According to ML-r2SCAN+rVV10, CdNaSb in F-43m, No. 216 has a highest LO phonon frequency at Γ of 176 1/cm. According to ML-r2SCAN+rVV10, BiSbSe<sub>3</sub> in R3m, No. 160 has a highest LO phonon frequency at Γ of 196 1/cm. At the ML-r²SCAN level, LaPoF in P63/mmc shows a highest LO phonon frequency at Γ of 312 1/cm. According to ML-r²SCAN, ordered Hg<sub>0.5</sub>Cd<sub>0.5</sub>Se in C2/m, No. 12 has a highest LO phonon frequency at Γ of 245 1/cm. According to ML-r2SCAN+rVV10, SSe<sub>3</sub>Sn<sub>3</sub> in P2<sub>1</sub>/m, No. 11 has a highest LO phonon frequency at Γ of 273 1/cm. According to ML-r2SCAN+rVV10, Au<sub>2</sub>P<sub>2</sub>S<sub>7</sub>SmTeZn in C2, No. 5 has a highest LO phonon frequency at Γ of 575 1/cm. At the ML-r²SCAN level, Ga<sub>2</sub>SiTe in C222<sub>1</sub>, No. 20 shows a highest LO phonon frequency at Γ of 409 1/cm. According to ML-r²SCAN, Ba<sub>3</sub>C<sub>5</sub>F<sub>2</sub>La<sub>2</sub>O<sub>15</sub> in C2/m, No. 12 has a highest LO phonon frequency at Γ of 1599 1/cm. According to ML-r²SCAN, O<sub>15</sub>P<sub>2</sub>PbSb<sub>2</sub>Si<sub>3</sub> in Pnnm, No. 58 has a highest LO phonon frequency at Γ of 1237 1/cm. According to ML-r2SCAN+U, titanium oxynitrate in P2<sub>1</sub>/m, No. 11 has a highest LO phonon frequency at Γ of 1774 1/cm. According to ML-r2SCAN+rVV10, AgPrSeTe in P3, No. 143 has a highest LO phonon frequency at Γ of 188 1/cm. At the ML-r²SCAN level, β-anhydrous magnesium sulfate shows a highest LO phonon frequency at Γ of 1299 1/cm. According to ML-r²SCAN, H<sub>8</sub>I<sub>3</sub>Na<sub>7</sub>O<sub>9</sub>P<sub>2</sub> in Pnma, No. 62 has a highest LO phonon frequency at Γ of 3514 1/cm. According to ML-r2SCAN+rVV10, BIn<sub>3</sub>Sb<sub>4</sub> in P-43m, No. 215 has a highest LO phonon frequency at Γ of 490 1/cm. According to ML-r2SCAN+U, GeHg<sub>4</sub>NiO<sub>8</sub>V in P2/m, No. 10 has a highest LO phonon frequency at Γ of 852 1/cm. At the ML-r²SCAN level, O<sub>8</sub>Pd<sub>3</sub>Sn in R-3m, No. 166 shows a highest LO phonon frequency at Γ of 636 1/cm. At the ML-r2SCAN+U level, Au<sub>2</sub>MoO<sub>16</sub>V<sub>5</sub> in P2/c, No. 13 shows a highest LO phonon frequency at Γ of 1015 1/cm. At the ML-r²SCAN level, Gd<sub>3</sub>La<sub>5</sub>O<sub>12</sub> in P2<sub>1</sub>/c, No. 14 shows a highest LO phonon frequency at Γ of 591 1/cm. At the ML-r²SCAN level, Sr2HgZrS5 in Cmc21 shows a highest LO phonon frequency at Γ of 356 1/cm. According to ML-r2SCAN+rVV10, strontium dibromide in Pnma, No. 62 has a highest LO phonon frequency at Γ of 182 1/cm. According to ML-r²SCAN, Mn<sub>2</sub>S<sub>4</sub>Sn in Pnma, No. 62 has a highest LO phonon frequency at Γ of 384 1/cm. At the ML-r2SCAN+rVV10 level, C2H6AgN4O4V in Fdd2 shows a highest LO phonon frequency at Γ of 3607 1/cm. According to ML-r2SCAN+U, MnO<sub>4</sub>Sn in Cmcm, No. 63 has a highest LO phonon frequency at Γ of 799 1/cm. At the ML-r2SCAN+rVV10 level, In<sub>3</sub>PS<sub>3</sub> in Cm, No. 8 shows a highest LO phonon frequency at Γ of 398 1/cm. At the ML-r²SCAN level, FO<sub>8</sub>Si<sub>2</sub>Y<sub>3</sub> in C2/c, No. 15 shows a highest LO phonon frequency at Γ of 1062 1/cm. At the ML-r²SCAN level, half-Heusler RuTeZr shows a highest LO phonon frequency at Γ of 258 1/cm. According to ML-r2SCAN+rVV10, Ba<sub>2</sub>P<sub>3</sub>SbSn<sub>2</sub> in C2, No. 5 has a highest LO phonon frequency at Γ of 347 1/cm. According to ML-r2SCAN+rVV10, Al<sub>2</sub>Ba<sub>3</sub>P<sub>4</sub> in Pnnm, No. 58 has a highest LO phonon frequency at Γ of 427 1/cm. According to ML-r2SCAN+rVV10, Ba3Sr6Te6SeS2 in P4/mmm has a highest LO phonon frequency at Γ of 240 1/cm. At the ML-r²SCAN level, F<sub>4</sub>LiSTa in Imm2, No. 44 shows a highest LO phonon frequency at Γ of 738 1/cm. At the ML-r²SCAN level, BiF<sub>4</sub>Rb in Pnma, No. 62 shows a highest LO phonon frequency at Γ of 443 1/cm. According to ML-r2SCAN+rVV10, Cd2Ge2SbP3 in C2 has a highest LO phonon frequency at Γ of 378 1/cm.